Estimates, from a fitted model

For each compound: ML-estimated modulus of compression [GPa]; ML-estimated characteristic Debye temperature [K]; ML-estimated thermal conductivity k [W/(m K)]
NdZnAsO0.95F0.05 is 80, 317, 2.93
CaNb2O9Sr3 is 120, 464, 2.12
YCo2Al2C (I4/mmm) is 140, 484, 10.5
orthorhombic NRh3 (Pnma, No. 62) is 270, 399, 19.5
cubic AgSe (Fm-3m, No. 225) is 48, 154, 4.71
BrCsF is 17, 133, 0.58
Ag3KO6V2 is 77, 276, 1.00
orthorhombic diniobium trioxide (Nb2O3) (Pnma, No. 62) is 190, 511, 6.0
LaCrSnMoO7 is 150, 453, 2.84
C19Ir14Sm15 is 170, 289, 10.6
LaLiSb2 is 54, 249, 15.1
B3N is 180, 1212, 66
Sm3Gd4AsO13 is 150, 407, 1.72
cubic Co3Pb7 (Im-3m, No. 229) is 73, 170, 5.9
Gd3ClO8 is 110, 337, 2.26
K1.9Na0.1MgC2O6 is 56, 450, 2.47
NScSi4Sn18 is 56, 213, 10.0
HfSTe is 36, 193, 3.13
CoLaSe3 is 67, 239, 1.14
ZrO1.8S0.2 is 180, 536, 5.1
BaCa4Te5 is 38, 222, 2.92
LiSc2F7 is 69, 479, 4.37
AsSiTe is 26, 208, 3.19
Ti3Si0.3Ge0.7C2 is 180, 730, 33.2